These notes report only estimates from a machine-learned model of what the named methods would give, not calculations or measurements. Some random noise has been added.

According to surrogate HSE06, the pair stabilization energy (energy saved by combining two neutral defects into a neutral complex) for Bi at a site normally held by Ge next to one Si atom in place of a host Ge atom in germanium equals 0.54 eV.
The predicted full dissociation energy (cost of separating the cluster into a vacancy and individual dopants, all neutral) for a vacant site bordered by one Al and three Te in substitutional positions in germanium, using surrogate HSE06, is 7.7 eV.
System: the Ni(001)-on-X2 oxyorthosilicate-type Y2SiO5(-111) interface carrying 5.3e14 B atoms per square centimetre (remark: not checked against measurements); functional: surrogate r2SCAN; relaxed interfacial work of separation: 1.28 J/m².
With exchange and correlation described by surrogate r2SCAN+rVV10, the work of separation (relaxed separated slabs minus the joined interface, per unit area, with the impurity on its preferred side) for a layer of Ag(111) on a substrate of HfO2(001) (baddeleyite structure) with 10.1 F atoms per square nanometre sandwiched between them (remark: this method failed a lab check: a work of adhesion's change between two substrates) is about 1.7 J/m2.
Surrogate HSE06 neutral complex binding energy for Ge containing a single Li interstitial and substitutional Si on the Ge site as nearest neighbours: 0.2 eV.
We report the surrogate r2SCAN segregation energy per dopant atom for C substituting for Si at the interface that Si(001) forms with alpha-FeSi2 (remark: an idealized interface) as 0.9 eV.
Note that the surrogate HSE06 pairing energy (isolated neutral defects minus neutral pair, positive if bound) for Re occupying one Ge site paired with the Pd interstitial at nearest-neighbour distance in SiGe (F-43m) is 1.64 eV.
Surrogate HSE06 puts the neutral complex binding energy for the 1NN complex of O at an interstitial site with interstitial Ta in Al2O3 (R-3c) at 5.7 eV.
In the surrogate r2SCAN description of one S atom in an interstitial position at the Ge(110) face beneath a layer of TaC (remark: an idealized interface), the segregation energy (energy change on moving the dopant from inside the semiconductor to its most stable interface site) is -2.5 eV.
According to surrogate r2SCAN, the relaxed separation work for an interface holding 7.4 atoms of F per square nanometre between Rh(111) and SrHfO3(001) (orthorhombic perovskite structure) (remark: not checked against measurements) equals 2.1 J/m².
Within surrogate r2SCAN, the segregation energy per dopant atom for an extra Co atom between lattice sites located at the SiGe(110)/Ta boundary (remark: an idealized interface) comes to -2.4 eV.
